Throughout this document, values are a machine-learned model's estimates of what the named functional would produce, not calculations or measurements. Some random noise has been added.

This section concerns La replacing Zn next to an interstitial Cu atom in B4 ZnO, whose pair binding energy (positive if bound) for neutral pair from neutral constituents in surrogate HSE06 is 0.4 eV.
Based on surrogate r2SCAN+rVV10, the relaxed work of adhesion for the interface between TiN(001) and C-terminated ζ-Fe2N-structured W<sub>2</sub>C(110) containing aluminum at 11.3 atoms per nm² (remark: this method has passed no lab check, and failed one on pairs that react) is estimated at about 2.1 J/m^2.
The predicted interstitial trapping energy for a dopant-vacancy complex of composition C3V in Ge with a single carbon interstitial attached (remark: all defects neutral), using surrogate HSE06, is 4.3 eV.
For the Ni<sub>3</sub>Ge (Cu3Au type)/Si(100) interface with interstitial chlorine (remark: an idealized interface), we find the surrogate r2SCAN energy of segregation (dopant at the optimal interface site minus dopant in the semiconductor) to be about -3.2 eV.
Property: pair binding energy (neutral defects, energy cost of separating the pair); system: a Ba–Cu defect pair (Ba(Ge)–Cu(Si)) in zinc blende Si0.5Ge0.5 (F-43m, cubic, ordered alloy); surrogate HSE06 value: 1.8 eV.
With surrogate HSE06, the pairing energy for neutral pair from neutral constituents (positive if bound) for Fe_Ge-F_Ge in Ge is 1.7 eV.
We consider an interstitial tungsten atom placed at the Hf<sub>5</sub>Si<sub>3</sub>-on-Ge(100) interface (remark: an idealized interface), for which the surrogate r2SCAN segregation energy per dopant atom is -2.7 eV.
As for the Bi(0001)-on-anti-rutile-structured Ti<sub>2</sub>N(111) interface carrying 1.62 ML of fluorine (remark: this method has passed no lab check, and failed one on pairs that react), the relaxed separation energy per unit area with surrogate r2SCAN+rVV10 comes out at 0.2 J/m^2.
This section concerns boron on the Si sublattice at the buried interface of a-Hf<sub>0.7</sub>Al<sub>0.3</sub>O<sub>1.59</sub>N<sub>0.18</sub>-covered SiGe(100) (remark: an idealized interface; a learned potential made the glass), whose segregation energy in surrogate r2SCAN is about -0.4 eV.
